Values estimated by a neural network for real and hypothetical materials (not simulated directly)

ML-r²SCAN run on PbZrO3 [#74] finished: electron effective mass = 0.34 electron masses
ML-r²SCAN run on TlPu2O6 [P-31m] finished: electron effective mass = 4.6 electron masses
ML-r²SCAN run on Na2CeYS4 [#10] finished: electron effective mass = 0.88 electron masses
ML-r²SCAN run on Ca3MoN4 [#15] finished: electron effective mass = 1.69 electron masses
ML-r²SCAN+U run on La5In3Co3WO21 [R3m] finished: electron effective mass = 6.4 electron masses
ML-r²SCAN run on CoF3 [#167] finished: electron effective mass = 11.6 electron masses
ML-r²SCAN+rVV10 run on MgSbPF12 [#12] finished: electron effective mass = 1.13 electron masses
ML-r²SCAN run on Be7C2N2 [#51] finished: electron effective mass = 0.40 electron masses
ML-r²SCAN run on KNa2Pr3V12O36 [#1] finished: electron effective mass = 12.6 electron masses
ML-r²SCAN run on Hf2O2SeS [#4] finished: electron effective mass = 1.24 electron masses
ML-r²SCAN+rVV10 run on C16H14CaN2V4 [#15] finished: electron effective mass = 7.9 electron masses
ML-r²SCAN run on Li5Pa3V2Ag4Te3S14 [#11] finished: electron effective mass = 7.6 electron masses
ML-r²SCAN run on Lu2Sc2O4(OH)2Se [#160] finished: electron effective mass = 1.30 electron masses
ML-r²SCAN run on NaAl(BH4)4 [Fddd] finished: electron effective mass = 1.07 electron masses
ML-r²SCAN run on LaSiP3 [#14] finished: electron effective mass = 0.60 electron masses
ML-r²SCAN+rVV10 run on Cd3BeTe4 [P-43m] finished: electron effective mass = 0.135 electron masses
ML-r²SCAN+U run on Ba3ZnHf2O8 [#164] finished: electron effective mass = 0.48 electron masses
ML-r²SCAN+U run on LiMoSi2O6 [#193] finished: electron effective mass = 2.19 electron masses
ML-r²SCAN run on Tl2ZnBr2F18 [#2] finished: electron effective mass = 3.1 electron masses
ML-r²SCAN run on Li7Ta6V3O22 [#15] finished: electron effective mass = 5.5 electron masses
ML-r²SCAN+U run on MgZn2V3O8 [C2/m] finished: electron effective mass = 4.6 electron masses
ML-r²SCAN run on CsRb2PdF5 [P4/mbm] finished: electron effective mass = 36 electron masses
ML-r²SCAN+rVV10 run on ZnN8O4Au4·4H2O [#2] finished: electron effective mass = 1.95 electron masses
ML-r²SCAN+U+rVV10 run on RbCdVBr6 [#5] finished: electron effective mass = 17.9 electron masses